Approximate values: calculated results with some random noise added.

Turning to Ta diffusing interstitially in diamond-cubic germanium (No. 227, q=+2, unpaired electrons: 3), the approximate r2SCAN meta-GGA ΔEm for 3D migration amounts to about 1.16 eV.
The approximate HSE06 hybrid DFT functional places the energy of segregation from the germanium interior to the interface for Bi replacing Ge or Si at the interface between Ge and the Si(110) substrate (1.59×10¹⁴ per cm²) at -0.01 eV.
The approximate r2SCAN+rVV10 with HSE06 band edges functional places the valence band offset Ev(LaGaO3) − Ev(SrHfO3) for the lanthanum gallate (100)/strontium hafnate (001) heterointerface at -0.54 eV.
The approximate PBE0 functional places the trap level Et − Ev (+1/0) for the (Sc_Hf + Ta_Hf) complex in ordered Hf0.5Zr0.5O2 (No. 7, an ordered alloy) at about 1.26 eV.
Applied to the (As_N + Be_Ga) complex in wurtzite gallium mononitride (No. 186) (remark: As_N–Be_Ga can rearrange into a lower defect), approximate HSE06 hybrid DFT gives the trap depth Ec − Et (+1/0) as about 2.6 eV.
In approximate HSE06 hybrid DFT, the E_bind for Zn_Al× + H_i• → (Zn_Al-H_i)• (isolated defects minus complex) associated with Zn on Al's site next to interstitial H in wurtzite AlN (P63mc) is about 0.52 eV.
The table lists the approximate HSE06 hybrid DFT migration energy (Em) parallel to [0 0 1] for La migration by the interstitial mechanism in GeO2 (P3121, α-quartz, charge +3) as about 0.55 eV.
Based on approximate HSE06 hybrid DFT, the change in the band offsets of In0.5Al0.5As relative to In0.5Ga0.5As for Sc replacing Al, Ga or In at the interface of In0.5Al0.5As grown on (001) In0.5Ga0.5As (1.44×10¹⁴ per cm²) is estimated at about 0.0 eV.
For reference, the approximate r2SCAN meta-GGA E_bind for Mn_Ga• + V_Ga• → (Mn_Ga-V_Ga)•• (isolated defects minus complex) for Mn on Ga's site next to a vacancy of Ga in wurtzite GaN (P63mc) is about 1.03 eV.
At the approximate r2SCAN meta-GGA level, the max. ETS over solute jumps for P migration by the vacancy mechanism in InGaAs2 (P-4m2, ordered zinc-blende, on As's site, paired with a vacancy of As, charge +1) is 2.4 eV.
